| crystal | symmetry | case | method | remark | result |
|---|---|---|---|---|---|
| YOF(0001)/La(111) interface | - | - | ML-r2SCAN+rVV10 with HSE06 band edges | - | φ<sub>Bn</sub> 1.55 eV |
| Ce16CoSi7O32 | P1, No. 1 | - | ML-r2SCAN0 | - | enthalpy of formation -3.41 eV/atom |
| Cu<sub>4</sub>KAsS<sub>4</sub> | P2<sub>1</sub>, no. 4 | O dopant on an As site, in the growth environment that most promotes this defect | ML-r2SCAN with HSE06 band edges | further charges may be stable | energy of defect formation with the Fermi level at the gap centre 2.11 eV |
| Y6RuO12 | R-3 | - | ML-GW (G₀W₀@HSE06) | - | estimated bandgap 1.63 eV |
| Gd<sub>6</sub>Sb<sub>4</sub>O<sub>12</sub>Se<sub>3</sub> | Fd-3m, no. 227 | evaluated at temperature T = 300 K | ML-DFT (r2SCAN) | - | isotopically pure lattice thermal conductivity 1.69 W/m-K |
| amorphous Ta57Ti37Nb6 oxide | - | - | ML-r2SCAN+rVV10 | a learned potential made the glass | formation energy -3.10 eV/atom |
| non-crystalline Al-Zr-La-O (cation ratio Al:Zr:La = 53:42:5) | - | - | ML-r2SCAN+rVV10 | a learned potential made the glass | E-modulus 139 GPa |
| AgSrSbTe<sub>3</sub> | P2<sub>1</sub>/m, no. 11 | - | ML-r2SCAN+rVV10 | - | conduction-band effective mass 0.264 m0 |
| junction between Y<sub>0.5</sub>Bi<sub>0.5</sub>Ga<sub>0.25</sub>Lu<sub>0.75</sub>O<sub>3</sub> and AgNb<sub>0.75</sub>Ta<sub>0.25</sub>O<sub>3</sub> grown on NdGaO<sub>3</sub>(001) | - | - | an ML model of a dielectric-dependent hybrid + SOC | this method failed a lab check | valence band offset (Y<sub>0.5</sub>Bi<sub>0.5</sub>Ga<sub>0.25</sub>Lu<sub>0.75</sub>O<sub>3</sub> relative to AgTa<sub>0.25</sub>Nb<sub>0.75</sub>O<sub>3</sub>) 0.36 eV |
| Fe<sub>4</sub>Hf<sub>3</sub>Si<sub>4</sub> | Immm, no. 71 | - | ML-DFT (r2SCAN) | - | estimated bandgap 0.00 eV |
| GaLaF<sub>6</sub> | R-3m, no. 166 | - | ML-PBEsol+U | without LO-TO splitting | highest Γ-point phonon frequency 568 cm^-1 |
| amorphous SiO2/HfO2 with an oxide layer of W, at 3.6×10¹⁴ cations/cm² | - | - | ML-DFT (r2SCAN) | a learned potential made the glass; this method failed a lab check; the HfO2 is largely crystalline | gate threshold voltage shift -0.222 V |
| L12 HfIr<sub>3</sub>(111)/cubic RbHgF<sub>3</sub>(100) stack | - | - | ML-r2SCAN+rVV10 with HSE06 band edges | this method failed a lab check | φ<sub>Bn</sub> -0.12 eV |
| Ru<sub>5</sub>Sc<sub>4</sub>Ca | P2<sub>1</sub>, no. 4 | - | ML-DFT (r2SCAN) | - | rigidity modulus 48.7 GPa |
| Zn2GeTeS3 | P-4m2 | (112) surface | an ML model of the study of adsorption in HSE06 (starting from r2SCAN+rVV10's structures) | - | ΔE_S* (HSE06) 0.38 eV |
| Pt<sub>4</sub>Sc<sub>5</sub>Ge<sub>6</sub> | Immm, no. 71 | - | ML-DFT (r2SCAN) | - | ρ(300 K) 64 uOhm cm |
| barium diselenide | C2/c, no. 15 | F dopant on a Se site | ML-DD-RSH-CAM | further charges may be stable | ε(+1/0) − E<sub>v</sub> 0.63 eV |
| LiCaTeF | P4/nmm, no. 129 | - | ML-hybrid DFT (HSE06) | - | electronic part of the relative permittivity (ε<sub>el</sub>) 4.59 |
| junction between In<sub>0.25</sub>Ga<sub>0.75</sub>As<sub>0.25</sub>Sb<sub>0.75</sub> and In<sub>0.75</sub>Al<sub>0.25</sub>As<sub>0.375</sub>P<sub>0.625</sub> grown on In<sub>0.625</sub>Ga<sub>0.375</sub>As(001) | - | - | ML-HSE06 + SOC | this method failed a lab check | valence band offset (In<sub>0.25</sub>Ga<sub>0.75</sub>As<sub>0.25</sub>Sb<sub>0.75</sub> relative to In<sub>0.75</sub>Al<sub>0.25</sub>As<sub>0.375</sub>P<sub>0.625</sub>) 1.03 eV |
| BaAgCsI<sub>4</sub> | P2<sub>1</sub>/m, no. 11 | - | ML-r2SCAN+rVV10 | - | conduction-band effective mass 0.48 m0 |
| junction between β-Al<sub>0.25</sub>In<sub>0.5</sub>Ga<sub>1.25</sub>O<sub>3</sub> and β-Ga<sub>1.75</sub>Al<sub>0.25</sub>O<sub>3</sub> grown on β-Al<sub>0.75</sub>Ga<sub>1.25</sub>O<sub>3</sub>(010) | - | - | an ML model of a dielectric-dependent hybrid + SOC | this method failed a lab check | conduction band offset (β-Al<sub>0.25</sub>Ga<sub>1.75</sub>O<sub>3</sub> relative to β-Al<sub>0.25</sub>In<sub>0.5</sub>Ga<sub>1.25</sub>O<sub>3</sub>) 0.65 eV |
| Ag<sub>4</sub>AuPd | P2<sub>1</sub>/c, no. 14 | - | ML-r2SCAN+rVV10 | - | ω<sub>p</sub> 6.78 eV |
| Sr2Pt2Si | C2/c | - | ML-r2SCAN+rVV10 | - | rigidity modulus 34.6 GPa |
| Eu2CuB8S16 | P21/c | Cu and Eu on each other's sites, charge: 0 | ML-DFT (r2SCAN) | - | energy cost of swapping two nearby atoms 1.76 eV |
| amorphous As60La40 oxide | - | - | an ML model of a learned potential | - | mass per unit volume 4.81 g/cm3 |
| LiGaC<sub>2</sub>O<sub>6</sub> | R-3, no. 148 | - | ML-DFT (r2SCAN) | - | enthalpy of formation -1.75 eV/atom |
| P63/mmc Cr2AlC(0001) on P3221 SiO2(10-10) | - | - | ML-r2SCAN+rVV10 with HSE06 band edges | this method failed a lab check | φ<sub>Bn</sub> 3.06 eV |
| amorphous Si48Al48Zr4 oxide | - | - | ML-r2SCAN+rVV10 | a learned potential made the glass | E-modulus 94 GPa |
| LaOBr(001)/Tl(0001) interface | - | - | ML-r2SCAN+rVV10 with HSE06 band edges | - | φ<sub>Bn</sub> 1.00 eV |
| Ba<sub>3</sub>Ge<sub>2</sub>H<sub>2</sub>O<sub>6</sub> | R-3m, no. 166 | - | ML-r2SCAN+rVV10 | - | rigidity modulus 32.5 GPa |
| F-43m InP(110) on Fd-3m HfMo2(110) | - | - | ML-r2SCAN+rVV10 | this method failed a lab check | ideal work of separation 3.34 J/m^2 |
| Sr<sub>2</sub>Ca<sub>2</sub>Be<sub>3</sub>SO<sub>4</sub>F<sub>12</sub> | P1, no. 1 | - | ML-r2SCAN+rVV10 | - | conduction-band effective mass 0.63 m0 |